Wherever a method is named below, the value is a machine-learned estimate of what it would give, not a calculation or measurement. Some random noise has been added.

Estimated r2SCAN predicts the best-site segregation energy (interface minus semiconductor interior) for a single Ag interstitial at the interface between HfSi2 and Ge(001) (remark: an idealized interface) to be -2.34 eV.
Property: interfacial segregation energy (energy at the preferred interface site, taking the semiconductor interior as zero); system: the amorphous Tm0.9Zn0.1O1.45/Ge(001) interface with the Fe interstitial (remark: an idealized interface; a learned potential made the glass); estimated r2SCAN value: about -4.2 eV.
The entry for one B atom in an interstitial position at an interface site in the Pt2Ge/Si(001) stack (remark: an idealized interface) records the estimated r2SCAN interface segregation energy (lowest-energy interface site minus semiconductor bulk site) as -3.3 eV.
Note on the S_i defect held at a single TeV defect in germanium: neutral-interstitial binding energy with estimated HSE06 is 3.4 eV.
As for the P-on-Si substitution at the interface of Bi (arsenic type) on Si(111) (remark: an idealized interface), the segregation energy (energy change on moving the dopant from inside the semiconductor to its most stable interface site) with estimated r2SCAN comes out at -0.9 eV.
Density functional theory with estimated r2SCAN puts the segregation energy per atom (most stable interface position minus a position inside the semiconductor) for a substitutional Mg atom at the interface that Si(110) forms with HfGe2 (C49) (remark: an idealized interface) at about -2.2 eV.
If estimated HSE06 is used for interstitial Au added to a vacancy whose nearest neighbours include two Te in Ge (Fd-3m), the resulting interstitial binding energy (relative to the existing neutral cluster and a distant neutral interstitial, positive if bound) is 3.2 eV.
For a system consisting of Pd at a site normally held by Ge as a nearest neighbour of Nb occupying one Ge site in Ge (Fd-3m) (remark: all defects neutral), the estimated HSE06 defect-defect binding energy is 1.4 eV.
The estimated HSE06 association energy (energy released on pairing, with all species neutral) for the first-neighbour pair formed by a single Si atom replacing O and a single Pd atom replacing Al in rhombohedral LaAlO3 is 1.7 eV.
In estimated HSE06, the defect-pair binding energy (all species neutral, positive for attraction) associated with a single Fe atom replacing Si and Ca occupying one Ge site on neighbouring sites in SiGe, ordered as zinc blende (the real alloy is random) is 1.6 eV.
Property: pairing energy (isolated neutral defects minus neutral pair, positive if bound); system: the C interstitial and Sn on the Si sublattice in adjacent positions in the SiGe (F-43m) lattice; estimated HSE06 value: 0.6 eV.
In the case of the F-on-Si substitution and Sn on a host lattice site on neighbouring sites in Si, the neutral-state binding energy from estimated HSE06 is about 1.5 eV.
Turning to the 1NN complex of a single N atom replacing O with Hf on the Ga sublattice in Ga2O3 (C2/m), the estimated HSE06 binding energy (drop in energy from two distant neutral defects to one neutral pair) amounts to about 2.70 eV.
Within estimated r2SCAN, the relaxed work of separation (cost per unit area of detaching the film, with the impurity on the more favourable face) for Al(111) on Hf-ended HfB2(0001) (aluminium diboride structure) with Cl impurities at 1.0e15 cm⁻² between them (remark: not checked against measurements) comes to 0.1 J/m2.
Note on Mg occupying one Si site at the interface between amorphous Ta0.8B0.2O2.3 and Si3Ge(001) (remark: an idealized interface; a learned potential made the glass): segregation energy (best interface site versus semiconductor bulk, negative values favour pile-up) with estimated r2SCAN is -2.9 eV.
The value we adopt for the estimated r2SCAN+rVV10 film-substrate work of separation (including relaxation, with the impurity remaining on the surface where it is more stable) of an overlayer of Nb(110) on Ta-ended TaN(0001) (tungsten carbide structure) with 11.4 Cl atoms per square nanometre at the buried interface (remark: this method has passed no lab check, and failed one on pairs that react) is about 0.87 J/m2.
